Machine-learning estimates, not calculations

BAs (F-43m), mobile interstitial La [+1], zinc-blende by ML-estimated HSE06 → kinetic barrier to long-range diffusion 2.22 eV
tetragonal ZrO2, S interstitial [+2] by surrogate r2SCAN → migration barrier 1.5 eV
ZnTe (F-43m), Ta on the Zn site paired with a Zn vacancy with charge +1, zinc-blende by ML-predicted r2SCAN → activation energy for migration 1.6 eV
InGaZnO4 (P2/m), P(i) in the +3 charge state, ordered crystalline by estimated r2SCAN → migration barrier 1.58 eV